CdK$_2$Cl$_4$ (space group I4/mmm), (001)-oriented surface by ML-r2SCAN+rVV10 → ionization energy 6.6 eV
WLa$_2$BaO$_7$ (space group P2$_1$/c), (001)-oriented surface by ML-r2SCAN → ionization energy 4.8 eV
B3 beryllium telluride, (100)-oriented surface by ML-r2SCAN → ionization energy 5.4 eV
Ga$_2$ZnGeP$_4$ (space group I$\bar{4}$2m), (102)-oriented surface by ML-r2SCAN → ionization energy 5.5 eV
ZrMgSb$_2$ (space group I$\bar{4}$2d), (213)-oriented surface by ML-r2SCAN+rVV10 → ionization energy 4.8 eV
W$_2$BaO$_6$ (space group C2/m), (11$\bar{1}$)-oriented surface by ML-r2SCAN → ionization energy 4.8 eV
Ba$_6$Te$_2$PdSe$_3$ (space group P2$_1$), (010)-oriented surface by ML-r2SCAN → ionization energy 3.6 eV
Ti$_2$ScLiO$_6$ (space group Pmc2$_1$), (013)-oriented surface by ML-r2SCAN+rVV10 → ionization energy 7.0 eV
GaSbO$_4$ (gallium antimonate) (space group I4$_1$md), (100)-oriented surface by ML-r2SCAN → ionization energy 8.0 eV
Zr$_2$NiMgO$_6$ (space group C2/c), (010)-oriented surface by ML-r2SCAN+U → ionization energy 6.3 eV
ordered Ga$_4$Si$_{0.5}$Sn$_{0.5}$S$_4$ (space group Pa$\bar{3}$), (111)-oriented surface by ML-r2SCAN → ionization energy 5.8 eV
SrV$_2$O$_6$ (strontium metavanadate) (space group C2/m), (201)-oriented surface by ML-r2SCAN → ionization energy 7.8 eV
In$_{16}$CdCa$_7$O$_{32}$ (space group P$\bar{4}$3m), (100)-oriented surface by ML-r2SCAN → ionization energy 5.2 eV
ordered Y$_2$Se$_{0.5}$S$_{2.5}$ (space group Ia$\bar{3}$d), (110)-oriented surface by ML-r2SCAN → ionization energy 5.6 eV
YCdAsS (space group R3m), (10$\bar{1}$4)-oriented surface by ML-r2SCAN+rVV10 → ionization energy 4.7 eV
Mn$_2$CaF$_6$ (space group P4$_2$/mnm), (101)-oriented surface by ML-r2SCAN → ionization energy 5.5 eV
MoYSe$_3$ (space group Pnma), (201)-oriented surface by ML-r2SCAN+rVV10 → ionization energy 4.9 eV
ZrY$_2$O$_5$ (space group Cmcm), (130)-oriented surface by ML-r2SCAN → ionization energy 5.5 eV
ScAuCaS$_3$ (space group Cmcm), (131)-oriented surface by ML-r2SCAN → ionization energy 5.1 eV
Sr$_2$Mn$_2$S$_3$O$_{12}$ (space group P2$_1$3), (110)-oriented surface by ML-r2SCAN → ionization energy 5.3 eV
SnSe$_2$ (tin diselenide) (space group I$\bar{4}$2d), (110)-oriented surface by ML-r2SCAN → ionization energy 6.0 eV
TaMgLaBaO$_6$ (space group F$\bar{4}$3m), (110)-oriented surface by ML-r2SCAN → ionization energy 5.9 eV
NaBa$_2$MoO$_9$SeH (space group P3$_1$21), (10$\bar{1}$2)-oriented surface by ML-r2SCAN → ionization energy 6.2 eV
Li$_2$PoS$_3$ (space group P2$_1$/c), (11$\bar{1}$)-oriented surface by ML-r2SCAN → ionization energy 5.4 eV